Machine-learning estimates, not calculations

## half-Heusler YNiSb(110) covered by MgCu2-type ZrW2(110)
ML-estimated r2SCAN+rVV10 results
remark: this method failed a lab check: work of separation
interface separation energy: 3.24 J/m²

## body-centered cubic V(100) covered by pyrite-type PdSb2(100)
ML-estimated r2SCAN+rVV10 results
interface separation energy: 2.93 J/m²

## tetragonal BaO2(001) covered by orthorhombic Ni2Si(001)
ML-estimated r2SCAN+rVV10 results
remark: this method failed a lab check: work of separation
interface separation energy: 3.41 J/m²

## tetragonal AlInAs2(100) [zincblende (110)] covered by cubic GaAs(100)
ML-estimated r2SCAN+rVV10 results
interface separation energy: 0.95 J/m²

## delafossite-type PdCoO2(01−12)/TiAl(101) interface
ML-estimated r2SCAN+rVV10 results
remark: this method has passed no lab check, and failed one on pairs that react
work of interfacial separation per unit area: 3.55 J/m²

## Pnma NdRhO3(100) on F-43m BeSe(100)
ML-estimated r2SCAN+rVV10 results
interface separation energy: 2 J/m²

## P-3m1 SiTe2(0001) on P6322 Ni3N(0001)
ML-estimated r2SCAN+rVV10 results
interface separation energy: 2.56 J/m²

## Pm-3m Ti3AlC(110) on Immm Sr2PdO3(001)
ML-estimated r2SCAN+rVV10 results
remark: this method failed a lab check: work of separation
interface separation energy: 3.09 J/m²

## cubic CsF(100) covered by tetragonal V3B2(100)
ML-estimated r2SCAN+rVV10 results
remark: this method failed a lab check: work of separation
interface separation energy: 0.87 J/m²

## I4/mmm Sr4P2O(110) on F-43m NbRuSb(110)
ML-estimated r2SCAN+rVV10 results
interface separation energy: 1.31 J/m²

## body-centered cubic Li(111) covered by tetragonal Mo2N(001)
ML-estimated r2SCAN+rVV10 results
interface separation energy: 2.06 J/m²

## sillenite-type Bi12GeO20(100) covered by t-HfO2(001)
ML-estimated r2SCAN+rVV10 results
interface separation energy: 1.52 J/m²